At the ML-HSE06 with spin–orbit coupling level, Hg0.4375Cd0.5625S/In0.5625Ga0.4375As0.625Sb0.375, (001) orientation, at the in-plane lattice constant of GaSb (remark: this method failed a lab check) shows a CBO (In0.5625Ga0.4375As0.625Sb0.375 − Hg0.4375Cd0.5625S) of 0.3 eV.
According to ML-r2SCAN+rVV10, non-crystalline Ge-Te-Si-Sb (33 at.% Te, 15 at.% Si and 11 at.% Sb, balance Ge) (remark: a learned potential made the glass) has a mass density ρ_m of 5.1 g/cm³.
According to ML-r2SCAN meta-GGA, the Mo impurity in Al at T = 400 K has a free energy of solute segregation to grain boundaries of -0.4 eV.
According to ML-r2SCAN+rVV10 with HSE06 band edges, La(111) bonded to β-gallia-structured Ga2O3(010) has a Schottky barrier Φ_n of 0.4 eV.
According to ML-GGA-PBEsol, a neutral N vacancy in BeAl2GeN4 (Pc) (N-rich) has a formation energy E_f of 4.6 eV.
At the ML-r2SCAN+U+rVV10 level, Li5AsO6 (C2/m) shows a rigidity modulus of 70 GPa.
At the ML-r2SCAN+rVV10 level, rhombohedral Ba11Bi3O5 (No. 148) shows an estimated energy band gap of 0.0 eV.
According to ML-r2SCAN and r2SCAN+rVV10, orthorhombic MgB2Se4 (No. 66) has a high-frequency dielectric constant of 6.4.
According to ML-r2SCAN meta-GGA, the (110) orthorhombic Ce2CoO4 surface (No. 64) has a VBM depth below vacuum of 2.7 eV.
At the ML-r2SCAN meta-GGA level, the (10-10) trigonal Mg2GeS3 surface (No. 164) (from the bulk band edges) shows a VBM depth below vacuum of 5.4 eV.
According to ML-r2SCAN+rVV10, single-layer MoSSe (Se side down) contacted by MoSi2(110) has an unrelaxed work of adhesion of 0.8 J m⁻².
According to ML-r2SCAN+rVV10 with HSE06 band edges, a H vacancy in monoclinic C6H7NO2Te (No. 7) (remark: further charges may be stable) has a (0/-) charge transition level above the VBM of 2.4 eV.
According to ML-r2SCAN meta-GGA, tetragonal Y2BaZn4In3 (No. 115) has a Drude plasma energy ħΩ_p of 3.7 eV.
According to ML-r2SCAN meta-GGA, the (302) surface of Al2S3 (Pnma) has a surface energy per unit area of 0.5 J m⁻².
At the ML-r2SCAN+rVV10 level, non-crystalline AlTaON (36.7 at.% Al, 5 at.% Ta, 39.6 at.% O and 18.6 at.% N) (remark: a learned potential made the glass) shows an E_form of -2.6 eV atom⁻¹.
According to ML-r2SCAN meta-GGA, amorphous Ga18Si21Se35S26 (remark: a learned potential made the glass) has an ε(0) of 8.